Values estimated by a neural network for materials that may not exist:

With ML-HSE06, we obtain for Sr2YbReO6 (Fm-3m) an estimated bandgap energy of 0.15 eV.

With ML-r²SCAN and HSE06, we obtain for Ga3W2Se7 (P-6) an optical permittivity ε_opt of 8.6.

Calculations on K3Ba5AmMo6O24 (I212121) (300 K) with ML-r2SCAN yield a lattice contribution to thermal conductivity in the isotopically pure limit of 1.07 W m⁻¹ K⁻¹.

With an ML model of a learned potential, we obtain for amorphous Al0.48Si0.42La0.1OxNy (N/(N+O) = 0.21) a dens. of 3.23 g/cc.

Calculations on amorphous Ca47S12Sb7Se34 with ML-r²SCAN+rVV10 (remark: a learned potential made the glass) yield a per-atom formation energy of -1.58 eV/atom.

Calculations on a neutral Zn vacancy in Zr5Rh4Zn (P4/mmm) (Zn-rich) with ML-r2SCAN yield an E_form of 1.39 eV.

With an ML model of a learned potential, we obtain for amorphous SiO2-MgO-La2O3 (24.6 mol% MgO and 2.6 mol% La2O3, balance SiO2) a dens. of 2.60 g/cc.

Calculations on amorphous B23Fe52P25 with ML-r2SCAN (remark: a learned potential made the glass) yield a dens. of 6.17 g/cc.

Calculations on ZnAuF3 (P21/c) with ML-HSE06 yield an estimated bandgap energy of 2.01 eV.

With ML-HSE06, we obtain for Sr2CrNi2P4W (I-4m2) an estimated bandgap energy of 0.00 eV.

With ML-r2SCAN, we obtain for the a-SiO2/a-HfO2 heterostructure with a ternary oxide interlayer of 50 cation% Be and 50 cation% Te (remark: a learned potential made the glass; this method failed a lab check; the HfO2 is largely crystalline) a Vth change of -0.420 V.

With ML-HSE06 + SOC, we obtain for MgS0.9375Te0.0625/GaAs0.875Sb0.125 on ZnS(001) (remark: this method failed a lab check) a hole barrier from MgS0.9375Te0.0625 into GaAs0.875Sb0.125 of -2.07 eV.

Calculations on the (1 1 0) surface plane of RuAs12O20 (I23) with ML-r2SCAN yield an ionisation energy of 4.97 eV.

Calculations on the (0 0 1) surface plane of Mn6BeNbV2Ir (Fmm2) with ML-r2SCAN yield a surface formation energy of 2.15 J/m².

With ML-r²SCAN+rVV10, we obtain for C21H36O8 (P1) a G-modulus of 6.0 GPa.

Calculations on the (001) surface of Mo3CoN4 (Immm) with ML-RPBE yield a hydrogen adsorption energy calculated with the RPBE functional of -0.34 eV.

Calculations on Rb6BaSr3Np2Se12 (C2221) with ML-r²SCAN+rVV10 yield an estimated bandgap energy of 0.46 eV.

Calculations on crystalline Hf3AlC4 on amorphous ZrO2 with ML-r2SCAN (remark: a learned potential made the glass) yield an unrelaxed work of separation of 3.82 J/m².

With ML-r²SCAN with HSE06 band edges, we obtain for an O-for-F substitution in Cs2LiAl3F12 (R-3m) (remark: further charges may be stable) a trap level E_t − E_v (+/0) of 1.56 eV.

Calculations on C4H3Br4O4Rb (P-1) with ML-HSE06 yield an optical permittivity ε_opt of 2.69.

With ML-r2SCAN, we obtain for the (1 5 0) surface plane of MnRhB3 (Cmcm) a work function of 4.86 eV.

Calculations on Ca8PoS7 (R-3m) with ML-r²SCAN+rVV10 yield a compression modulus of 60 GPa.

Calculations on F-43m ZnTe(100) on I-42m Zr3GeO8(001) with ML-r²SCAN+rVV10 (remark: this method failed a lab check) yield an ideal work of separation (W_sep) of 0.53 J/m².

With ML-r2SCAN, we obtain for TiSi2 on diamond(110) a γ_int of 3.48 J/m².

With ML-r2SCAN, we obtain for largely disordered Pb3Ti on amorphous HfO2 with 2 O/nm² between them (remark: a learned potential made the glass) an unrelaxed work of separation of 2.05 J/m².

With ML-r2SCAN, we obtain for Y2HfSc4Ni5Pd (P63mc) an estimated bandgap energy of 0.00 eV.

Calculations on the (1 2 3) surface plane of Li2GaAlSe4 (I-4) with ML-r2SCAN yield a surface formation energy of 0.58 J/m².

Calculations on the a-SiO2/a-HfO2 heterostructure with a ternary oxide interlayer of 75 cation% Sn and 25 cation% Al with ML-r2SCAN (remark: a learned potential made the glass; this method failed a lab check; the HfO2 is largely crystalline) yield a Vth change of 0.023 V.

Calculations on the (0001) surface plane of Y2Tc3Ga (R-3m) with ML-RPBE yield a nitrogen adsorption energy calculated with the RPBE functional of -1.27 eV.

Calculations on BiZnO2F (P4mm) with ML-r2SCAN yield a m_h of 1.29 m_0.

With ML-r2SCAN, we obtain for LaScMgSn2 (I-4m2) a G-modulus of 33.7 GPa.

With ML-HSE06, on the structure from r²SCAN+U, we obtain for NiMnO2 (C2/m) an optical permittivity ε_opt of 5.16.